Surrogate-model predictions

{"compound": "R-3c LaAlO3(01-12) on Pbcn Rh2O3(100)", "method": "surrogate r2SCAN+rVV10", "work of separation W_sep [J/m2]": 2.03}
{"compound": "NaMgAs(101) with a K2Pt(111) overlayer", "method": "surrogate r2SCAN+rVV10", "work of separation W_sep [J/m2]": 0.73}
{"compound": "Fm-3m ZrC(100) on P-62m Pd2Si(10-10)", "method": "surrogate r2SCAN+rVV10", "work of separation W_sep [J/m2]": 3.18}
{"compound": "Pm-3m KMgF3(100) on Fd-3m Si(111)", "method": "surrogate r2SCAN+rVV10", "work of separation W_sep [J/m2]": 0.58}
{"compound": "interface between Hf(0001) and anti-rutile-structured Ti2N(101)", "method": "surrogate r2SCAN+rVV10", "remark": "this method has passed no lab check, and failed one on pairs that react", "work of separation W_sep [J/m2]": 3.8}
{"compound": "Cr2AlC(10-10) with a Zr3Te(101) overlayer", "method": "surrogate r2SCAN+rVV10", "work of separation W_sep [J/m2]": 2.34}
{"compound": "Na2PtO2(001) with a Mo2N(100) overlayer", "method": "surrogate r2SCAN+rVV10", "remark": "this method failed a lab check: work of separation", "work of separation W_sep [J/m2]": 0.78}
{"compound": "La(111) on TiO2(110) (rutile structure)", "method": "surrogate r2SCAN+rVV10", "remark": "this method failed a lab check: a work of adhesion's change between two substrates", "work of separation W_sep [J/m2]": 2.72}
{"compound": "AlB2(10-12) with a Pt2Si(101) overlayer", "method": "surrogate r2SCAN+rVV10", "work of separation W_sep [J/m2]": 2.66}
{"compound": "IrGe(011) with an IrO2(101) overlayer", "method": "surrogate r2SCAN+rVV10", "work of separation W_sep [J/m2]": 1.78}
{"compound": "Ba2ZrO4(110) with a Ti(10-10) overlayer", "method": "surrogate r2SCAN+rVV10", "remark": "this method failed a lab check: work of separation", "work of separation W_sep [J/m2]": 2.11}
{"compound": "Pm-3n Nb3Te(111) on P63/mmc V2AlC(0001)", "method": "surrogate r2SCAN+rVV10", "work of separation W_sep [J/m2]": 4.18}
{"compound": "CaMoO4(001) with an In(110) overlayer", "method": "surrogate r2SCAN+rVV10", "remark": "this method failed a lab check: work of separation", "work of separation W_sep [J/m2]": 0.39}
{"compound": "ZrN(100) with a TbAs(100) overlayer", "method": "surrogate r2SCAN+rVV10", "work of separation W_sep [J/m2]": 1.32}
{"compound": "PtIn2(110) with a Ti5Te4(100) overlayer", "method": "surrogate r2SCAN+rVV10", "work of separation W_sep [J/m2]": 0.7}
{"compound": "Ta(110) on ZnF2(100) (rutile structure)", "method": "surrogate r2SCAN+rVV10", "remark": "this method has passed no lab check, and failed one on pairs that react", "work of separation W_sep [J/m2]": 2.32}
{"compound": "ThRh3(111) with a Ta5Ge3(110) overlayer", "method": "surrogate r2SCAN+rVV10", "work of separation W_sep [J/m2]": 4.38}
{"compound": "Im-3m Li(110) on Fm-3m RbF(100)", "method": "surrogate r2SCAN+rVV10", "remark": "this method failed a lab check: work of separation", "work of separation W_sep [J/m2]": 0.41}
{"compound": "Fe2B(001) with a ScSi(001) overlayer", "method": "surrogate r2SCAN+rVV10", "work of separation W_sep [J/m2]": 3.25}
{"compound": "interface between Cu3Au(111) and rhombohedral MoB2-structured MoB2(01−12)", "method": "surrogate r2SCAN+rVV10", "remark": "this method has passed no lab check, and failed one on pairs that react", "work of separation W_sep [J/m2]": 3.15}
{"compound": "Fm-3m Pd(111) on Fm-3m GdSb(100)", "method": "surrogate r2SCAN+rVV10", "work of separation W_sep [J/m2]": 3.15}
{"compound": "SnSe(111) [Cmcm] with a Ni3Sn4(001) overlayer", "method": "surrogate r2SCAN+rVV10", "remark": "this method failed a lab check: work of separation", "work of separation W_sep [J/m2]": 1.01}
{"compound": "Fd-3m YNi2(111) on I4/mmm TaNi2(001)", "method": "surrogate r2SCAN+rVV10", "work of separation W_sep [J/m2]": 3.59}
{"compound": "PdP2O6(210) with an YGe3(010) overlayer", "method": "surrogate r2SCAN+rVV10", "remark": "this method failed a lab check: work of separation", "work of separation W_sep [J/m2]": 3.29}